Surrogate-model predictions

When the (Fe$_\text{In}$ + Mg$_\text{Ga}$) complex in ZnGaInO$_{4}$ in No. 10 (ordered alloy) is calculated with ML-predicted HSE06 hybrid DFT (remark: shallow levels aren't counted), the E(0/+1) - E$_{VBM}$ is 0.32 eV. We ran ML-HSE06 hybrid DFT on B on Zn's site next to N on Se's site in zinc-blende ZnSe in F-43m and found that its binding energy E$_{b}$ (energy cost of separating the pair) for B$_\text{Zn}^{+1}$ + N$_\text{Se}^{-1}$ ⇌ (B$_\text{Zn}$-N$_\text{Se}$)$^{0}$ is 0.66 eV. We ran ML-predicted HSE06 hybrid DFT on P on Hf's site next to Te on O's site in monoclinic HfO2 in P21/c and found that its binding energy E$_{b}$ (energy cost of separating the pair) for P$_\text{Hf}^{+1}$ + Te$_\text{O}^{+6}$ ⇌ (P$_\text{Hf}$-Te$_\text{O}$)$^{+7}$ is 0.82 eV. When the (Fe$_\text{i}$ + O$_\text{i}$) complex in Ge is calculated with ML-HSE06 hybrid DFT, the binding energy E$_{b}$ (energy cost of separating the pair) for Fe$_\text{i}^{+1}$ + O$_\text{i}^{0}$ ⇌ (Fe$_\text{i}$-O$_\text{i}$)$^{+1}$ is 0.41 eV. We ran surrogate HSE06 hybrid DFT on the (Fe$_\text{Al}$ + Mg$_\text{Al}$) complex in AlN and found that its binding energy E$_{b}$ (energy cost of separating the pair) for neutral pair from neutral constituents is 0.5 eV. We ran estimated HSE06 hybrid DFT on the (Sb$_\text{C}$ + Si$_\text{C}$) complex in diamond (C) and found that its binding energy E$_{b}$ (energy cost of separating the pair) for Sb$_\text{C}^{+1}$ + Si$_\text{C}^{0}$ + h⁺ ⇌ (Sb$_\text{C}$-Si$_\text{C}$)$^{+2}$ is -2.53 eV. We ran surrogate HSE06 hybrid DFT on the (Ta$_\text{Ga}$ + Zn$_\text{Ga}$) complex in GaN and found that its binding energy E$_{b}$ (energy cost of separating the pair) for Ta$_\text{Ga}^{+1}$ + Zn$_\text{Ga}^{-1}$ ⇌ (Ta$_\text{Ga}$-Zn$_\text{Ga}$)$^{0}$ is 0.65 eV. We ran ML-HSE06 hybrid DFT on Al on Si's site next to Bi on C's site in 4H-SiC in P63mc and found that its binding energy E$_{b}$ (energy cost of separating the pair) for Al$_\text{Si}^{-1}$ + Bi$_\text{C}^{+1}$ ⇌ (Al$_\text{Si}$-Bi$_\text{C}$)$^{0}$ is 0.77 eV. We ran ML-estimated HSE06 hybrid DFT on Ga on Al's site next to Sn on Al's site in theta-Al2O3 in C2/m and found that its binding energy E$_{b}$ (energy cost of separating the pair) for Fermi energy at the conduction band edge is 0.08 eV. We ran estimated HSE06 hybrid DFT on Cd on Si's site next to interstitial vanadium (V, which isn't a vacancy) in α-quartz SiO2 in P3221 and found that its binding energy E$_{b}$ (energy cost of separating the pair) for Cd$_\text{Si}^{-1}$ + vanadium$_\text{i}^{+2}$ ⇌ (Cd$_\text{Si}$-vanadium$_\text{i}$)$^{+1}$ is 3.75 eV. We ran estimated HSE06 hybrid DFT on the (Cu$_\text{Ga}$ + H$_\text{i}$) complex in beta-Ga$_{2}$O$_{3}$ (remark: shallow levels aren't counted) and found that its E(0/+1) - E$_{VBM}$ is 1.24 eV. We ran ML-predicted HSE06 hybrid DFT on the (In$_\text{Ge}$ + K$_\text{Ge}$) complex in rutile GeO$_{2}$ in No. 136 and found that its binding energy E$_{b}$ (energy cost of separating the pair) for Fermi energy at the valence band edge is 0.72 eV. When the (P$_\text{O}$ + V$_\text{O}$) complex in bixbyite Sc$_{2}$O$_{3}$ is calculated with ML-estimated HSE06 hybrid DFT (remark: shallow levels aren't counted), the E(+5/+7) - E$_{VBM}$ is 1.56 eV. We ran surrogate HSE06 hybrid DFT on the (Ag$_\text{Si}$ + Ni$_\text{Si}$) complex in Si (remark: shallow levels aren't counted) and found that its E(0/+1) - E$_{VBM}$ is 0.28 eV. When the (Ga$_\text{Zr}$ + Sn$_\text{Zr}$) complex in monoclinic ZrO$_{2}$ in No. 14 is calculated with estimated HSE06 hybrid DFT, the binding energy E$_{b}$ (energy cost of separating the pair) for Ga$_\text{Zr}^{+1}$ + Sn$_\text{Zr}^{0}$ ⇌ (Ga$_\text{Zr}$-Sn$_\text{Zr}$)$^{+1}$ is 0.3 eV. When the (Mn$_\text{Al}$ + V$_\text{Al}$) complex in rhombohedral AlLaO$_{3}$ in No. 167 is calculated with ML-HSE06 hybrid DFT (remark: shallow levels aren't counted), the E(+3/+4) - E$_{VBM}$ is 0.06 eV. When the (N$_\text{O}$ + Sn$_\text{Cu}$) complex in cuprite (Cu$_{2}$O) is calculated with surrogate HSE06 hybrid DFT, the binding energy E$_{b}$ (energy cost of separating the pair) for N$_\text{O}^{-1}$ + Sn$_\text{Cu}^{+1}$ ⇌ (N$_\text{O}$-Sn$_\text{Cu}$)$^{0}$ is 1.07 eV. When the (As$_\text{O}$ + F$_\text{O}$) complex in ZnO is calculated with ML-estimated HSE06 hybrid DFT (remark: shallow levels aren't counted), the E(0/+1) - E$_{VBM}$ is 1.17 eV. We ran estimated HSE06 hybrid DFT on Al$_\text{i}$ migration in MoS$_{2}$ in No. 194 (bulk 2H, q=-1) and found that its migration barrier is 1.2 eV. When the (Mo$_\text{In}$ + W$_\text{In}$) complex in bixbyite In$_{2}$O$_{3}$ in No. 206 is calculated with surrogate HSE06 hybrid DFT (remark: shallow levels aren't counted), the E(+4/+5) - E$_{VBM}$ is 1.34 eV. When Cl$_\text{i}$ migration in MgO (q=-1) is calculated with ML-estimated r2SCAN meta-GGA, the migration barrier is 1.48 eV. When Se migration by the interstitial mechanism in BN in F-43m (zinc-blende, charge 0) is calculated with ML-estimated r2SCAN meta-GGA, the migration barrier is 2.41 eV. When the (Sc$_\text{Y}$ + Zr$_\text{Y}$) complex in bixbyite Y$_{2}$O$_{3}$ is calculated with estimated HSE06 hybrid DFT (remark: shallow levels aren't counted), the E(+1/+2) - E$_{VBM}$ is 0.35 eV. When Au$_\text{i}$ migration in InP (q=+1) is calculated with surrogate HSE06 hybrid DFT, the migration barrier is 0.69 eV.